Machine-learning estimates, not calculations

4H-silicon carbide, (Sc_Si–Sn_Si) defect complex | estimated HSE06 | E_bind for Fermi level at the valence band maximum (energy released on pairing) -0.05 eV
fluorite calcium fluoride, (Mo_Ca–Cr_i) defect complex | estimated HSE06 | E_bind for (Mo_Ca-Cr_i)^{5+} from Mo_Ca^{2+} + Cr_i^{3+} (energy released on pairing) -1.84 eV
beta-silicon nitride, (Zr_Si–O_i) defect complex | estimated HSE06 | E_bind for (Zr_Si-O_i)^{2-} from Zr_Si^{0} + O_i^{2-} (energy released on pairing) 1.25 eV
zircon-type ZrSiO4, (La_Si–S_O) defect complex | surrogate HSE06 | E_bind for Fermi level at the valence band maximum (energy released on pairing) 2 eV
rutile GeO2 [P42/mnm], N on O's site next to interstitial C | ML-predicted HSE06 | E_bind for (N_O-C_i)^{3+} from N_O^{0} + C_i^{3+} (energy released on pairing) 3.05 eV
monoclinic hafnium oxide, (Ba_Hf–Sr_Hf) defect complex | estimated HSE06 | E_bind for (Ba_Hf-Sr_Hf)^{4-} from Ba_Hf^{2-} + Sr_Hf^{2-} (energy released on pairing) -0.38 eV
α-alumina [R-3c, rhombohedral], (Zn_Al–Al_i) defect complex | ML-estimated HSE06 | E_bind for (Zn_Al-Al_i)^{2-} from Zn_Al^{-} + Al_i^{-} (energy released on pairing) 0.47 eV
zinc-blende GaSb [F-43m], Sn on Ga's site next to interstitial F | ML-predicted HSE06 | E_bind for Fermi level in the middle of the gap (energy released on pairing) 0.31 eV
beta-Ga2O3 [C2/m], Fe on Ga's site next to interstitial K | estimated HSE06 | E_bind for neutral defects (energy released on pairing) 1.09 eV
gallium arsenide, (Hf_Ga–S_As) defect complex | ML-estimated HSE06 | E_bind for (Hf_Ga-S_As)^{0} from Hf_Ga^{+} + S_As^{+} + 2 e⁻ (energy released on pairing) 0.3 eV
germanium, (N_Ge–Te_Ge) defect complex | surrogate HSE06 | E_bind for (N_Ge-Te_Ge)^{+} from N_Ge^{-} + Te_Ge^{2+} (energy released on pairing) 1.77 eV
InGaZnO4 [P2/m], Re on Zn's site next to interstitial H, an ordered alloy | ML-predicted HSE06 | E_bind for neutral defects (energy released on pairing) -0.15 eV
aluminum nitride, (Te_N–Be_i) defect complex | estimated HSE06 | E_bind for Fermi level in the middle of the gap (energy released on pairing) -0.8 eV
silicon, Sn at a substitutional site complexed with a vanadium interstitial | ML-HSE06 | E_bind for (Sn_Si-vanadium_i)^{0} from Sn_Si^{0} + vanadium_i^{0} (energy released on pairing) 0.12 eV
gallium nitride, (La_Ga–Li_i) defect complex | surrogate HSE06 | E_bind for Fermi level at the valence band maximum (energy released on pairing) 0.01 eV
h-boron nitride [P63/mmc, hexagonal], (O_N–Li_i) defect complex | ML-estimated HSE06 | E_bind for (O_N-Li_i)^{-} from O_N^{0} + Li_i^{-} (energy released on pairing) 1.67 eV